ML estimates for real and hypothetical materials.

Mn₃MoW₃Au₁₅ in P-42₁m, no. 113 / ML-r2SCAN / modulus of elasticity in shear 40.4 GPa
SrCaCuB3 in Fmmm, (010) surface / ML-r2SCAN / E_vac − EF 2.62 eV
Na2Zn5S6 in P-4m2 / ML-r2SCAN+rVV10 / estimated band gap Eg 2.34 eV
C₆F₈B₂O₄ in P-1, no. 2 / ML-r2SCAN+rVV10 / electron effective mass 5.8 m₀
La₂Ag₂Se₃S in C2/c, no. 15 / ML-r2SCAN (remark: without LO-TO splitting) / ω_max(Γ) 253 cm-1
Ba₄As₂S in I-42d, no. 122 / ML-r2SCAN / static relative permittivity 22.4
Nb(110) in contact with CeO₂(111) / ML-r2SCAN+rVV10 (remark: this method failed a lab check) / reversible work per unit area to separate the interface into two free surfaces 2.73 J/m^2
K2TeI6 in P21/c, interstitial H, in the growth that favours it most / ML-r2SCAN+rVV10 with HSE06 band edges (remark: further charges may be stable) / formation energy with the Fermi level at midgap 1.50 eV
junction between Sn and InP₀.₇₅As₀.₂₅, coherently strained to (001)-oriented InP / ML-HSE06 with spin–orbit coupling (remark: this method failed a lab check) / valence band offset (Sn relative to InAs₀.₂₅P₀.₇₅) 0.73 eV
Al₄O₃(FeO₃)₂ in C2/m, no. 12 / ML-r2SCAN / hole effective mass 9.3 m₀
junction between Al₀.₇₅Ga₀.₂₅As₀.₄₃₇₅P₀.₅₆₂₅ and In₀.₈₇₅Al₀.₁₂₅As₀.₄₃₇₅P₀.₅₆₂₅, coherently strained to (001)-oriented InP / ML-HSE06 with spin–orbit coupling (remark: this method failed a lab check) / valence band offset (Al₀.₇₅Ga₀.₂₅As₀.₄₃₇₅P₀.₅₆₂₅ relative to In₀.₈₇₅Al₀.₁₂₅As₀.₄₃₇₅P₀.₅₆₂₅) -0.07 eV
R-3c LaAlO₃(01-12) on a P6₃/mmc Ru(10-10) substrate / ML-r2SCAN+rVV10 (remark: this method failed a lab check) / work per unit area to separate the interface into two free surfaces 2.10 J/m^2